formula	space group	theory	result
hexagonal NbCe4In	P63mc	ML-r²SCAN	ΔHf -0.12 eV atom⁻¹
cubic CaAu4Sb	F-43m	ML-r²SCAN	bulk modulus B0 101 GPa
Ti2Ga on SiGe(001)	-	ML-r²SCAN	interfacial energy 0.39 J/m²
ZrGe–Ga2AsSb(110) interface	-	ML-r²SCAN	interfacial energy 0.64 J/m²